{"compound": "trigonal magnesium niobium oxide Mg2Nb2O5", "space_group": "P-3", "method": "ML-r²SCAN", "V/N [Å3/atom]": 10.9}
{"compound": "orthorhombic intermetallic Ba4PtPd3", "space_group": "Pmm2", "method": "ML-r²SCAN", "optical reflectivity R at 650 nm [%]": 43.1}
{"compound": "orthorhombic holmium cobalt germanide Ho3Co2Ge3", "space_group": "Cmcm", "method": "ML-r²SCAN", "E [GPa]": 163}
{"compound": "Rb2AcYS2O2", "space_group": "P21/c", "method": "ML-r²SCAN+rVV10 and r²SCAN", "m_pol (holes) [m_e]": 4.0}
{"compound": "Pbca ZnAs(010) on I-42m V3S(110)", "method": "ML-r²SCAN+rVV10", "d_min (film–substrate) [Å]": 2.41}
{"compound": "hexagonal Sc6SbP2Se3", "space_group": "P6_3/mmc", "method": "ML-r²SCAN", "imaginary part of the interband dielectric function at 1.25 eV": 10.8}
{"compound": "cubic indium rhodium oxide In2Rh2O7", "space_group": "Fd-3m", "method": "ML-r²SCAN", "density [g/cm³]": 7.36}
{"compound": "triclinic (C10H10N2)(C4O4)", "space_group": "P-1", "method": "ML-r²SCAN+rVV10", "Debye velocity [km s⁻¹]": 2.27}
{"compound": "amorphous Sb22Se41Te37", "method": "ML-r²SCAN+rVV10", "remark": "a learned potential made the glass", "mean number of nearest neighbours": 2.4}
{"compound": "SrPt9Ga2", "space_group": "P4/mmm", "method": "ML-r²SCAN", "lightness in the CIE L*a*b* color space": 82.1}
{"compound": "trigonal GdGeTaO6", "space_group": "P312", "method": "ML-r²SCAN", "E [GPa]": 196}
{"compound": "monoclinic intermetallic Co6Ga19", "space_group": "C2/m", "method": "ML-r²SCAN", "density of states at the Fermi level with spin-orbit coupling [per eV per atom]": 0.260}
{"compound": "rhombohedral LiCeAsS", "space_group": "R3m", "method": "ML-r²SCAN shifted to the HSE06 gap", "RI at 589 nm (polarization ⊥ c)": 4.05}
{"compound": "monoclinic La4H4Rb2O4S", "space_group": "P2_1/c", "method": "ML-r²SCAN+rVV10", "energy offset between the first and second valence bands [eV]": 0.000}
{"compound": "monoclinic Ho2CoB4O10", "space_group": "P2_1/c", "system": "at 300 K", "method": "ML-r²SCAN+U", "cutoff frequency for 50% of the phonon heat transport [cm^-1]": 67.8}
{"compound": "La3CoPtS7", "space_group": "P63", "method": "ML-r²SCAN", "phonon free energy at 200 K [meV/atom]": 11.3}